Output of a DFT surrogate for real and hypothetical materials.

Q: What does ML-r²SCAN give for Th₂GeC in R-3m?
A: The K_0 is 103 GPa.

Q: What does ML-r²SCAN give for Ba6Mg9Ag6Au4 in F-43m?
A: The K_0 is 38.4 GPa.